Estimated by a model fitted to DFT

compound, symmetry, case, method, result
monoclinic HfO2, -, Ba on Hf's site next to Sr on Hf's site, ML-HSE06, binding energy (positive if they attract) (between neutral defects) 1.71 eV
wurtzite GaN, -, Ca_Ga-Hf_Ga complex, surrogate HSE06, binding energy (positive if they attract) (between neutral defects) 3.28 eV
wurtzite AlN, P63mc, complex of a boron atom occupying an aluminum site and a Ni_i interstitial, surrogate HSE06, charge-neutral pair binding energy 0.73 eV
3C-SiC, F-43m, B atom occupying a C site next to a Hf_C substitution, ML-predicted HSE06, binding energy (positive if they attract) (B_C(-1) + Hf_C(+1) → B_C–Hf_C(0)) 0.97 eV